Neural-network predictions for real and hypothetical materials (not calculations).

Formula, Theory, Remark, Work of separation (WoS) [J m⁻²]
P-3m1 La2O2Se(01-11) on I41/amd BaCu2O2(001), ML-r2SCAN+rVV10, this method failed a lab check, 1.02
I-42d CuGaS2(103) on P-3m1 Pr2O2S(0001), ML-r2SCAN+rVV10, this method failed a lab check, 0.90
Pna2_1 BeGeN2(100) covered by I4_1/a NbO2(100), ML-r2SCAN+rVV10, this method failed a lab check, 1.77
F-43m GaN(100) covered by Pnma BaCl2(100), ML-r2SCAN+rVV10, this method failed a lab check, 1.49
"R-3c Al2O3(0001) covered by Fm-3m CaF2(110), coincidence cell 2", ML-r2SCAN+rVV10, this method failed a lab check, 1.76
I4/mmm Ca4P2O(001) covered by P4_2/mnm MoO2(100), ML-r2SCAN+rVV10, this method failed a lab check, 1.06
Fd-3m NdMg2(111) covered by P6_3/mmc PtSb(10-11), ML-r2SCAN+rVV10, this method failed a lab check, 3.09
I-42d CuInSe2(101) covered by Cmcm MgTi2O5(110), ML-r2SCAN+rVV10, this method failed a lab check, 0.52
I-4 ZnIn2Te4(100) covered by I4_1/amd HfSiO4(101), ML-r2SCAN+rVV10, this method failed a lab check, 0.30
Pnma HfSi(210) covered by C2/m Nb2Se(001), ML-r2SCAN+rVV10, this method failed a lab check, 1.57
P6_3/mmc AuSn(10-10) covered by P6_3/mmc TaS2(0001), ML-r2SCAN+rVV10, this method failed a lab check, 0.77
"C2/c Li3TaO4(001) on P-4m2 Ga2AsP(112) [zincblende (110)], fit 4", ML-r2SCAN+rVV10, this method failed a lab check, 0.57
Fm-3m BaO(100) covered by I4/mmm Bi2O2Te(101), ML-r2SCAN+rVV10, this method failed a lab check, 0.68
"I4/mmm Ba2ZrO4(001) covered by F-43m SiC(110), coincidence cell 2", ML-r2SCAN+rVV10, this method failed a lab check, 1.22
P-4m2 AlInP2(112) [zincblende (110)] covered by I-42d CuAlTe2(001), ML-r2SCAN+rVV10, this method failed a lab check, 0.78
"Pm-3m BaSnO3(100) covered by Pm-3m TlBr(110), coincidence cell 2", ML-r2SCAN+rVV10, this method failed a lab check, 0.76
P6_3/m Si3N4(10-10) covered by Fm-3m SrF2(110), ML-r2SCAN+rVV10, this method failed a lab check, 1.65
I-42d ZnSnAs2(110) covered by P6_3/mmc SrIn2P2(10-10), ML-r2SCAN+rVV10, this method failed a lab check, 0.74
R-3m Ti5Al2C3(0001) on Fd-3m ZnAl2O4(100), ML-r2SCAN+rVV10, this method failed a lab check, 4.07
Pca2_1 HfO2(110) covered by P-42_1m BaTe3(100), ML-r2SCAN+rVV10, this method failed a lab check, 0.71
I-43d Th3P4(100) covered by Pm-3m LaAlO3(100), ML-r2SCAN+rVV10, this method failed a lab check, 1.82
P63/mmc Re(0001) on Fm-3m CoSi2(111), ML-r2SCAN+rVV10, this method failed a lab check, 4.24
P6_3/mmc Hf(0001) covered by Fm-3m Au(110), ML-r2SCAN+rVV10, this method failed a lab check, 4.14
P4/mbm RbAlF4(001) covered by C2/m Al2O3(100), ML-r2SCAN+rVV10, this method failed a lab check, 0.17